Formula, Theory, Remark, Electron barrier [eV]
monolayer Bi2Se3 in contact with Zn(10-10), ML-r2SCAN+rVV10 with HSE06 band edges, this method failed a lab check, -0.78
monolayer GeSe in contact with CuZn(110), ML-r2SCAN+rVV10 with HSE06 band edges, this method failed a lab check, 0.97
monolayer WSe2 on ZrSiS, ML-r2SCAN+rVV10 with HSE06 band edges, this method failed a lab check, 1.35
monolayer ZrS2 in contact with Rh(110), ML-r2SCAN+rVV10 with HSE06 band edges, this method failed a lab check, 0.65
monolayer MoSSe (Se side down) in contact with TaN(100), ML-r2SCAN+rVV10 with HSE06 band edges, this method failed a lab check, 0.45
monolayer BiOBr in contact with IrTe2, ML-r2SCAN+rVV10 with HSE06 band edges, this method failed a lab check, 0.17
monolayer SnS2 in contact with Zr(0001), ML-r2SCAN+rVV10 with HSE06 band edges, this method failed a lab check, 1.10
monolayer GaSe on VTe2, ML-r2SCAN+rVV10 with HSE06 band edges, this method failed a lab check, 1.42
monolayer MoTe2 in contact with Pb(100), ML-r2SCAN+rVV10 with HSE06 band edges, this method failed a lab check, 0.47
monolayer HfSe2 in contact with Pt3Sn(111), ML-r2SCAN+rVV10 with HSE06 band edges, this method failed a lab check, 0.32
monolayer SnS2 in contact with TaN(100), ML-r2SCAN+rVV10 with HSE06 band edges, this method failed a lab check, 0.34
monolayer SnS in contact with Cd(10-10), ML-r2SCAN+rVV10 with HSE06 band edges, this method failed a lab check, 0.84
monolayer α-In2Se3 (octahedral In down) in contact with ZrTe2, ML-r2SCAN+rVV10 with HSE06 band edges, this method failed a lab check, -0.11
monolayer BiOBr in contact with graphite, ML-r2SCAN+rVV10 with HSE06 band edges, this method failed a lab check, -0.17
monolayer PbI2 in contact with Fe(110), ML-r2SCAN+rVV10 with HSE06 band edges, this method failed a lab check, 0.66
monolayer MoSi2N4 in contact with Zn(10-10), ML-r2SCAN+rVV10 with HSE06 band edges, this method failed a lab check, 0.55
monolayer ZrS2 on PtTe, ML-r2SCAN+rVV10 with HSE06 band edges, this method failed a lab check, 0.29
monolayer PtSe2 in contact with Al(111), ML-r2SCAN+rVV10 with HSE06 band edges, this method failed a lab check, 0.83
monolayer HfSe2 in contact with HfTe2, ML-r2SCAN+rVV10 with HSE06 band edges, this method failed a lab check, 0.26
monolayer TiS3 in contact with Td-WTe2, ML-r2SCAN+rVV10 with HSE06 band edges, this method failed a lab check, 0.33
monolayer WSi2N4 in contact with Ni(110), ML-r2SCAN+rVV10 with HSE06 band edges, this method failed a lab check, 0.39
monolayer PtSe2 in contact with ZrTe2, ML-r2SCAN+rVV10 with HSE06 band edges, this method failed a lab check, 0.90
monolayer MoS2 in contact with Tl(10-10), ML-r2SCAN+rVV10 with HSE06 band edges, this method failed a lab check, 0.24
monolayer PdS2 in contact with Cu(110), ML-r2SCAN+rVV10 with HSE06 band edges, this method failed a lab check, 0.57